Note: every value here is a machine-learned estimate of the named method's result; none was calculated or measured. Some random noise has been added.

In the case of Si (Fd-3m) containing the Ni_i defect attached to the vacancy-centred Be3V cluster, the attachment energy (one extra neutral interstitial joining a neutral cluster, positive if bound) from ML-predicted HSE06 is about 1.6 eV.
The dopant segregation energy (best interface site relative to the semiconductor interior, negative if the interface is preferred) obtained with ML-predicted r2SCAN for interstitial vanadium at the interface that SiGe(110) forms with Yb (remark: an idealized interface) is -1.3 eV.
Entry for the Li interstitial held at the vacancy-dopant cluster Ga4V in germanium (remark: all defects neutral): ML-predicted HSE06 stepwise interstitial binding energy = 1.12 eV.
The ML-predicted r2SCAN number for the work of adhesion (energy per area to part the interface into relaxed surfaces, leaving the impurity where the energy is lower) of MoC(10-10) (tungsten carbide structure) covered first with an amount of Al equivalent to 2.00 ML and then with Ba(110) (remark: not checked against measurements) is about 1.49 J/m2.
Based on ML-predicted r2SCAN, the dopant segregation energy (best interface site relative to the semiconductor interior, negative if the interface is preferred) for a single Ga atom replacing Ge at the interface between Sn and Ge(001) (remark: an idealized interface) is estimated at -0.3 eV.
Going by ML-predicted r2SCAN, the relaxed work of adhesion for Hf-ended SrHfO3(101) (orthorhombic perovskite structure) coated with Sn(100), with 13.6 atoms/nm² of H at the boundary (remark: not checked against measurements) should be 0.0 J/m².
What does ML-predicted r2SCAN give for the interfacial work of separation (both surfaces relaxed, impurity retained by the one that binds it more strongly) of the Sb(0001)/C-ended ζ-Fe2N-type W2C(110) interface after the addition of F at an areal density of 5.0 nm^-2 (remark: not checked against measurements)? 0.1 J/m².
